Estimated by a model fitted to DFT

According to estimated r²SCAN+rVV10, Dy(0001)/Al(100) has an interface separation energy of 2.6 J m-2.

At the estimated r²SCAN+rVV10 level, Ag(100)/ThIr$_{5}$(11-21) shows an interface separation energy of 2.75 J m-2.

At the estimated r²SCAN+rVV10 level, the anti-CdI2-type Ta$_{2}$C(01−12)/CuPd(110) interface (remark: this method has passed no lab check, and failed one on pairs that react) shows a work of interfacial separation per unit area of 3.83 J m-2.

At the estimated r²SCAN+rVV10 level, GaF$_{3}$(01-12)/Zr$_{3}$GeO$_{8}$(001) shows an interface separation energy of 1.46 J m-2.